HoMoGe2 (P21/m), (100) surface; ML-r2SCAN; electron work function 3.43 eV
Ag (111)/ML ZrNCl junction; ML-r2SCAN+rVV10 with HSE06 band edges (remark: this method failed a lab check); electron injection barrier 0.12 eV
monoclinic AgCdPO4 (P2_1, #4); ML-HSE06; optical dielectric constant 3.13
Ir (111)/ML SnSe junction; ML-r2SCAN+rVV10 with HSE06 band edges (remark: this method failed a lab check); electron injection barrier 0.77 eV